Machine-learning estimates for known or invented materials (not first-principles results).

According to ML-hybrid DFT (HSE06), La2NbO4 (P2/m, no. 10) has a predicted E_g of 0.21 eV. According to ML-hybrid DFT (HSE06), La5Al6Sb5Pt9 (Pmm2) has a predicted E_g of 0.00 eV. At the ML-hybrid DFT (HSE06) level, SrGa2Ge2O8 (P2_1/c, no. 14) shows a predicted E_g of 5.19 eV. According to ML-hybrid DFT (HSE06), Ba6Al5N (I4_1md, no. 109) has a predicted E_g of 0.00 eV. According to ML-hybrid DFT (HSE06), SrCdCo(PO4)2 (P-1, no. 2) has a predicted E_g of 4.52 eV. At the ML-hybrid DFT (HSE06) level, ordered CuTe0.25Se0.75 (Pmn2_1, no. 31) shows a predicted E_g of 0.00 eV. At the ML-hybrid DFT (HSE06) level, KTb2CuTe4 (Cmcm, no. 63) (remark: 4f levels left out) shows a predicted E_g of 1.09 eV. According to ML-hybrid DFT (HSE06), Si3C2Se2 (P-4m2) has a predicted E_g of 0.82 eV. At the ML-hybrid DFT (HSE06) level, ordered Mg0.5Zn0.5S (I-42d, no. 122) shows a predicted E_g of 3.93 eV. According to ML-hybrid DFT (HSE06), K2GeNp2S6 (C2/m, no. 12) has a predicted E_g of 1.84 eV. According to ML-DD-RSH-CAM with spin-orbit coupling, Nb3Ag9S8O4 (R3, no. 146) has a predicted E_g of 2.42 eV. According to ML-hybrid DFT (HSE06), RaMoO4 (I4_1/a, no. 88) has a predicted E_g of 5.75 eV. According to ML-hybrid DFT (HSE06), RbK7Nb8O24 (Pm-3m, no. 221) has a predicted E_g of 2.85 eV. According to ML-hybrid DFT (HSE06), Sr4VGeMo3O18 (P3221) has a predicted E_g of 2.59 eV. According to ML-hybrid DFT (HSE06), MnReF6 (R-3) has a predicted E_g of 3.81 eV. At the ML-hybrid DFT (HSE06) level, MnFe2Bi4Pd6 (P-4m2, no. 115) shows a predicted E_g of 0.00 eV. At the ML-hybrid DFT (HSE06) level, Sr2Ni7O9 (P2/m, no. 10) shows a predicted E_g of 3.44 eV. According to ML-hybrid DFT (HSE06), Ba3SrTi4O12 (I4mm, no. 107) has a predicted E_g of 3.38 eV. According to ML-hybrid DFT (HSE06), Mg2Si5O12 (I222, no. 23) has a predicted E_g of 6.68 eV. At the ML-DD-r2SCANH with spin-orbit coupling level, Cs10Cd2Si5Hg3Te20 (C2/c, no. 15) shows a predicted E_g of 2.38 eV. According to ML-hybrid DFT (HSE06), Y3Lu2Sb5O15 (C2) has a predicted E_g of 2.98 eV. At the ML-hybrid DFT (HSE06) level, CaAgCoF6 (P42nm) shows a predicted E_g of 1.87 eV. According to ML-hybrid DFT (HSE06), NaGdSiS4 (P2_1, no. 4) has a predicted E_g of 3.71 eV. According to ML-hybrid DFT (HSE06), Lu3Ta3Zn2Cd4O18 (Immm) has a predicted E_g of 3.70 eV.